Crystal & Symmetry & Case & Method & Remark & Result \\
\hline
BeTl$_2$Se$_2$O$_2$ & #5 & - & ML-HSE06 & - & estimated band gap 0.81 eV \\
monolayer WS2 on Ti3C2Cl2 & - & - & ML-r2SCAN+rVV10 with HSE06 band edges & this method failed a lab check & electron barrier 0.83 eV \\
La$_3$Ag$_3$Sb$_4$ & #220 & - & ML-r2SCAN & - & electronic permittivity 21.3 \\
C$_{18}$H$_{20}$N$_2$S$_2$ & #2 & - & ML-r2SCAN+rVV10 & - & mean electron effective mass 3.8 m_e \\
BaRu$_2$O$_6$ & #162 & diffusion of interstitial Ba, ion charge: 2, path: the easiest & ML-r2SCAN on a learned potential's paths & - & migration barrier 0.75 eV \\
Zr$_6$Br$_3$N$_3$O$_2$ & #99 & - & ML-r2SCAN+U & - & estimated band gap 0.00 eV \\
(Lu,Ag)O$_x$-inserted amorphous SiO$_2$/HfO$_2$ (inserted cations: 75% Lu, 25% Ag) & - & - & ML-r2SCAN & a learned potential made the glass; this method failed a lab check; the HfO2 is largely crystalline & threshold shift -0.592 V \\
film of Pt(001) on Sr-ended cubic perovskite-type SrVO$_3$(001) & - & - & ML-r2SCAN+rVV10 & this method failed a lab check & work of separation 1.64 J/m² \\
PbTiO$_3$/PbHf$_{0.25}$Ti$_{0.75}$O$_3$ heterojunction, strained to BiSc$_{0.75}$In$_{0.25}$O$_3$ (001) & - & - & an ML model of a dielectric-dependent hybrid+SOC & this method failed a lab check & electron barrier from the first layer into the second 0.03 eV \\
η-carbide W$_3$Mn$_3$C & - & (211) facet & ML-r2SCAN & - & surface energy 2.83 J/m2 \\
BWO & #64 & - & ML-HSE06 & - & estimated band gap 2.21 eV \\
Ba$_2$Na$_3$F$_8$ & #156 & - & ML-r2SCAN & - & hole mass 10.4 m_e \\
Sr2CuGe & Amm2 & (111) surface & an ML model of the study of adsorption in HSE06 (starting from r2SCAN's structures) & - & adsorption energy of S by HSE06 -2.62 eV \\
CaMgNH & #59 & - & ML-HSE06 & - & electronic permittivity 4.59 \\
monolayer PtS2 on ZrTe2 & - & - & ML-r2SCAN+rVV10 with HSE06 band edges & this method failed a lab check & electron barrier 0.79 eV \\
glassy tin zinc phosphorus oxide (Sn$_{0.63}$Zn$_{0.32}$P$_{0.05}$O$_{1.705}$) & - & - & ML-r2SCAN & a learned potential made the glass & static dielectric constant 14.1 \\